Machine-learning estimates, not calculations

cubic ZrIr$_3$(110) on tetragonal AgAuF$_4$(110) by surrogate r2SCAN+rVV10 (remark: this method failed a lab check: work of separation) -> work of interfacial separation 3.8 J/m^2
cubic TiN(100) on cubic RbF(100) by surrogate r2SCAN+rVV10 (remark: this method failed a lab check: work of separation) -> work of interfacial separation 0.4 J/m^2
orthorhombic CdP$_2$(100) on cubic Cs$_2$SnCl$_6$(100) by surrogate r2SCAN+rVV10 -> work of interfacial separation 0.2 J/m^2
cubic ZrMo$_2$(110) on monoclinic Ga$_2$Se$_3$(010) by surrogate r2SCAN+rVV10 (remark: this method failed a lab check: work of separation) -> work of interfacial separation 2.7 J/m^2
orthorhombic TiGe$_2$(111) on tetragonal BaNb$_4$O$_6$(100) by surrogate r2SCAN+rVV10 -> work of interfacial separation 2.3 J/m^2
cubic CoGa(111) on cubic BeTe(111)A by surrogate r2SCAN+rVV10 (remark: this method failed a lab check: work of separation) -> work of interfacial separation 2.3 J/m^2
orthorhombic TaB(111) on cubic SrSe(100) by surrogate r2SCAN+rVV10 (remark: this method failed a lab check: work of separation) -> work of interfacial separation 1.1 J/m^2
I41/amd Sn(100) on P-6m2 ZrTe(11-20) by surrogate r2SCAN+rVV10 -> work of interfacial separation 1.3 J/m^2
tetragonal CrO$_2$(100) on cubic MgO(100) by surrogate r2SCAN+rVV10 (remark: this method failed a lab check: work of separation) -> work of interfacial separation 1.2 J/m^2
P-4m2 AlGaAs2(001) [zincblende (100)] on Fm-3m CdF2(110) by surrogate r2SCAN+rVV10 -> work of interfacial separation 1.2 J/m^2
hexagonal La(0001) on monoclinic Cu$_6$Sn$_5$(001) by surrogate r2SCAN+rVV10 -> work of interfacial separation 2.5 J/m^2
hexagonal TaB$_2$(10$\bar{1}$1) on cubic RaF$_2$(111) by surrogate r2SCAN+rVV10 (remark: this method failed a lab check: work of separation) -> work of interfacial separation 1.1 J/m^2